Machine-learning estimates, not calculations

## polar orthorhombic HfO2, Lu_Hf-O_i pair
ML-HSE06 results
remark: shallow levels aren't counted
thermodynamic charge transition level (+2/+1) from the valence band: 0.52 eV